CsN3 (P4/mmm) by ML-r2SCANh → static relative permittivity 5.84
tetragonal Ca1 Sc4 Zn5 (P4/mmm) by ML-DFT (r2SCAN) → predicted band gap Eg 0.00 eV
SrZrO3/BiGa0.5Al0.5O3 interface (substrate: SrZr0.25Ti0.75O3(001)) by an ML model of a dielectric-dependent hybrid + spin-orbit coupling (remark: this method failed a lab check) → CBO (BiAl0.5Ga0.5O3 − SrZrO3) -1.81 eV
rhombohedral Bi2 S1 Te2 (R-3m), F replacing S by ML-r2SCAN+rVV10 with HSE06 band edges (remark: further charges may be stable) → acceptor ionization energy (0/−) 0.89 eV
amorphous Hf0.6B0.4O1.8–Si interface by ML-r2SCAN with hybrid band edges (remark: a learned potential made the glass; this method failed a lab check) → conduction band offset (Hf0.6B0.4O1.8 relative to Si) 1.82 eV
In0.75Al0.25As0.875Sb0.125/Ga0.375In0.625P interface (substrate: InP(001)) by ML-HSE06 + spin-orbit coupling (remark: this method failed a lab check) → VBO (In0.75Al0.25As0.875Sb0.125 − In0.625Ga0.375P) 0.44 eV
amorphous Ga11Si7Te82 by an ML model of a learned potential → mass per unit volume 5.31 g/cm^3
amorphous Si35H26N33C6 at 2.569 g/cm³ by ML-DFT (r2SCAN) (remark: a learned potential made the glass) → static dielectric constant 7.6
orthorhombic Bi1 Lu1 O4 (Cmmm) by ML-DFT (r2SCAN) → predicted band gap Eg 0.42 eV
orthorhombic La1 Na1 O2 (Pna21) by ML-hybrid DFT (HSE06) → E_f -2.66 eV atom⁻¹
orthorhombic Bi4 La3 P1 Sb2 Sn2 (Immm) by ML-hybrid DFT (HSE06) → predicted band gap Eg 0.00 eV
cubic Al1 Co4 In1 Mo1 V1(110) surface (Fm-3m) by ML-RPBE → *CO adsorption energy ΔE from RPBE -1.85 eV
amorphous Si0.74C0.26 (2.225 g/cm3) by ML-r2SCAN+rVV10 (remark: a learned potential made the glass) → E 123 GPa
Mg4IrPt (C2) by ML-DFT (r2SCAN) → E_f -0.54 eV atom⁻¹
monoclinic Ge3 La7 Rb1 Te5 (P21/m) by ML-DFT (r2SCAN) → bulk modulus 41.2 GPa
monoclinic Ba5 Cr2 N6 (C2/c) by ML-DFT (r2SCAN) → me* 2.17 m_e
orthorhombic F6 K2 Zr1 (Cmcm), T = 300 K by ML-DFT (r2SCAN) → κ_lat without phonon-isotope scattering 1.18 W m⁻¹ K⁻¹
trigonal Be4 Cu2 K9 O18 Pa3 (P-3m1) by ML-DFT (r2SCAN) → bulk modulus 81 GPa
LaS/O-terminated diamond(100) contact by ML-DFT (r2SCAN) → interface energy -4.23 J/m²
Hf12Sb6PC3N2 (P-3m1) by ML-DFT (r2SCAN) → predicted band gap Eg 0.00 eV
a-SiO2/a-HfO2 interface with C–Yb oxide interlayer (cation ratio 50:50, total cation dose 3.6×10¹⁴ cm⁻²) by ML-DFT (r2SCAN) (remark: a learned potential made the glass; this method failed a lab check; the HfO2 is largely crystalline) → threshold voltage shift -0.293 V
tetragonal Ga1 Mg1 Rh4 V1 Zn1(103) surface (I4/mmm) by ML-DFT (r2SCAN) → work function φ 4.20 eV
orthorhombic ordered MgTe0.75S0.25 (Pmn21), interstitial S by ML-DD-RSH-CAM (remark: further charges may be stable) → donor level (+/0) above Ev 0.81 eV
cubic O6 P2 Sr1 (Pa-3) by ML-DFT (r2SCAN) → mh 11.2 m_e
trigonal Mg1 Sn1 Te2 (P-3m1), Y replacing Te by ML-hybrid DFT (HSE06) (remark: further charges may be stable) → donor level (+/0) above Ev 0.29 eV
Nb7BTe5Se3O (Fmm2) by ML-DFT (r2SCAN) → bulk modulus 52 GPa
cubic Ta (Im-3m), dilute Cr impurity by ML-DFT (r2SCAN) → impurity solution energy relative to its pure element 0.47 eV
monoclinic B1 Ca1 Ni3 (P21/m) by ML-DFT (r2SCAN) → intraband plasma frequency 3.04 eV
orthorhombic O36 Sr11 V10 (Imm2) by ML-r2SCAN+U (remark: without LO-TO splitting) → highest phonon wavenumber at q = 0 (without LO–TO splitting) 952 cm^-1
Tb2PtCu (P21/m), (001) surface by ML-DFT (r2SCAN) → work function φ 2.71 eV
tetragonal Al8 Ca15 La15 Tl2 (I422) by ML-DFT (r2SCAN) → intraband plasma frequency 1.21 eV
LiZnN (F-43m) by ML-DFT (r2SCAN) → static relative permittivity 14.5